Machine-learning estimates, not calculations

Formula, Functional, Remark, Work of separation [J/m²]
orthorhombic LaGaO₃(100) with a perovskite NdGaO₃(001) overlayer, estimated r²SCAN+rVV10, -, 3.15
cubic BaF₂(111) with a monoclinic MgGeO₃(110) overlayer, estimated r²SCAN+rVV10, -, 0.79
P63/mmc Re(0001) on Pm-3m LaPb3(111), estimated r²SCAN+rVV10, -, 2.5
monoclinic PbTi₃O₇(100) with a FeB-type ZrGe(001) overlayer, estimated r²SCAN+rVV10, this method failed a lab check: work of separation, 1.26